## Rh₄AuIn in F4̄3m
ML-r²SCAN results
B_0: 207 GPa